Formula	Symmetry	System	Theory	Remark	Transition level ε(0/−) measured from the VBM [eV]
Ge₂SeS	Pmc2₁	Ru_{Ge} center	ML-DD-RSH-CAM	further charges may be stable	1.1
ZnMgSe₂	Pmn2₁	Co_{Mg} center	ML-r2SCAN+rVV10 with HSE06 band edges	further charges may be stable	2.8
ZnBeSi₂P₄	I-4	Li_{Zn} center	ML-r2SCAN with HSE06 band edges	further charges may be stable	0.1
SrCa3Ge2	Pmc21	Li on Ca's site	ML-r2SCAN with HSE06 band edges	further charges may be stable	0.0
Al₂Si₂O₇	C2/c	Siᵢ center	ML-r2SCAN with HSE06 band edges	further charges may be stable	5.2
Al₂Ag₂Se₃S	C2	Co_{Al} center	ML-DD-RSH-CAM	further charges may be stable	0.6
Y₂O₃ (yttrium oxide)	Pnma	vanadium dopant on an Y site	ML-r2SCAN with HSE06 band edges	further charges may be stable	3.5
SnCuY₃Se₇	P6₃	V_{Cu} center	ML-r2SCAN+rVV10 with HSE06 band edges	further charges may be stable	0.2
BeGeN2	I-42d	Li on Be's site	ML-HSE06	further charges may be stable	0.5
Sn2P2Se6	P21/c	N on Se's site	ML-r2SCAN+rVV10 with HSE06 band edges	further charges may be stable	0.1
Ga₂BaGe₂O₈	P2₁/c	In_{Ge} center	ML-r2SCAN with HSE06 band edges	further charges may be stable	2.1
orthorhombic aluminum molybdate	-	S_{O} center	ML-HSE06	further charges may be stable	5.1